{"formula": "interface of AgTa0.5Nb0.5O3 with KTa0.75Nb0.25O3, coherently strained to (001)-oriented LaGaO3", "xc": "an ML model of a dielectric-dependent hybrid + spin-orbit coupling", "remark": "this method failed a lab check", "electron barrier from the first layer into the second [eV]": 0.02}
{"formula": "BiScO3/La0.5Y0.5ScO3 on KTaO3(001)", "xc": "an ML model of a dielectric-dependent hybrid + spin-orbit coupling", "remark": "this method failed a lab check", "electron barrier from the first layer into the second [eV]": 1.89}
{"formula": "interface of KNbO3 with SrZrO3, coherently strained to (001)-oriented LaInO3", "xc": "an ML model of a dielectric-dependent hybrid + spin-orbit coupling", "remark": "this method failed a lab check", "electron barrier from the first layer into the second [eV]": 2.55}
{"formula": "interface of La0.5Y0.5ScO3 with Ba0.5Pb0.5ZrO3, coherently strained to (001)-oriented BiAl0.75Sc0.25O3", "xc": "an ML model of a dielectric-dependent hybrid + spin-orbit coupling", "remark": "this method failed a lab check", "electron barrier from the first layer into the second [eV]": -1.80}
{"formula": "interface of NaNbO3 with KTa0.25Nb0.75O3, coherently strained to (001)-oriented KTaO3", "xc": "an ML model of a dielectric-dependent hybrid + spin-orbit coupling", "remark": "this method failed a lab check", "electron barrier from the first layer into the second [eV]": -0.18}
{"formula": "interface of Ca0.5Pb0.5TiO3 with Sr0.5Ca0.5Sn0.25Ti0.75O3, coherently strained to (001)-oriented SrTiO3", "xc": "an ML model of a dielectric-dependent hybrid + spin-orbit coupling", "remark": "this method failed a lab check", "electron barrier from the first layer into the second [eV]": 0.16}
{"formula": "interface of SrGeO3 with KNbO3, coherently strained to (001)-oriented NdGaO3", "xc": "an ML model of a dielectric-dependent hybrid + spin-orbit coupling", "remark": "this method failed a lab check", "electron barrier from the first layer into the second [eV]": 0.46}
{"formula": "interface of β-AlGaO3 with β-(In0.125Ga0.875)2O3, coherently strained to (−201)-oriented β-Al0.75In0.25GaO3", "xc": "an ML model of a dielectric-dependent hybrid + spin-orbit coupling", "remark": "this method failed a lab check", "electron barrier from the first layer into the second [eV]": -0.86}